Machine-learning estimates, not calculations

surrogate HSE predicts that the F_N–Na_i center in wurtzite GaN [P63mc] has an association energy (positive = bound) for (F_N-Na_i)[3+] formed from F_N[2+] + Na_i[+] of -1 eV.
ML-estimated HSE gives the Y_Sn–Cl_i center in alpha-SnO an association energy (positive = bound) for neutral pair from neutral constituents of 1 eV.
estimated HSE predicts that Ta on Ge's site next to interstitial N in zinc-blende SiGe [F-43m] (an ordered alloy) (remark: shallow levels aren't counted) has a trap level E_t − E_v (+/0) of 0.09 eV.
ML-HSE predicts that P on Se's site next to interstitial F in 2H-WSe2 [P63/mmc] has an association energy (positive = bound) for (P_Se-F_i)[-] formed from P_Se[0] + F_i[-] of 0.18 eV.
ML-estimated HSE gives the Mo_Ga–N_Sb center in zinc-blende GaSb (remark: shallow levels aren't counted) a trap level E_t − E_v (0/-) of 0.52 eV.
ML-predicted HSE predicts that B on C's site next to interstitial N in 4H-SiC [P63mc] (remark: shallow levels aren't counted) has a trap depth E_c − E_t (-/2-) of 0.28 eV.
estimated HSE predicts that the Mn_Hf–Li_i center in baddeleyite-type HfO2 (remark: shallow levels aren't counted) has a trap depth E_c − E_t (2+/+) of 4.89 eV.
ML-HSE gives Be on La's site next to interstitial Be in rhombohedral LaAlO3 [R-3c] an association energy (positive = bound) for (Be_La-Be_i)[-] formed from Be_La[-] + Be_i[0] of 2.13 eV.
ML-HSE gives the Ga_C–Mg_C center in diamond (C) an association energy (positive = bound) for Fermi level at the valence band maximum of 4.7 eV.
surrogate HSE gives the Zn_Ga–O_i center in β-Ga2O3 (remark: shallow levels aren't counted) a trap depth E_c − E_t (2+/+) of 3.72 eV.
surrogate HSE gives the Na_Hf–O_Hf center in ZrHfO4 [Pc] (ordered alloy structure) an association energy (positive = bound) for neutral pair from neutral constituents of 1.88 eV.
estimated HSE predicts that the Fe_Si–Cu_i center in quartz (SiO2) [P3221] has an association energy (positive = bound) for neutral pair from neutral constituents of 5.8 eV.